Estimated by a model fitted to DFT

ZrPtGe(001) grown on NiGe(011) by ML-r2SCAN+rVV10 -> work of separation W_sep 2.53 J/m2
Cmcm SrSn(001) on Cmcm HfGe2(021) by ML-r2SCAN+rVV10 -> work of separation W_sep 1.24 J/m2
Ti3O(10-10) grown on hexagonal BN(0001) by ML-r2SCAN+rVV10 (remark: this method failed a lab check: work of separation) -> work of separation W_sep 0.58 J/m2
Pm-3m TiIr3(111) on C2/m Lu2Si2O7(110) by ML-r2SCAN+rVV10 (remark: this method failed a lab check: work of separation) -> work of separation W_sep 1.38 J/m2